Quick answer: H3O9P3Y2 has a room-temperature ML-estimated atomic volume Ω of 13.0 Å³. Quick answer: C2Ga13 has a room-temperature ML-estimated Debye temperature of 362 kelvins. Quick answer: Cs2P2MnSe6 has a room-temperature ML-estimated bandgap of 2.09 eV. Quick answer: FeSe4 has a room-temperature ML-estimated bandgap of 1.03 eV.